Ag alloyed with O (T = 600 K)
functional: ML-r2SCAN
free energy of segregation to grain boundaries: -0.36 eV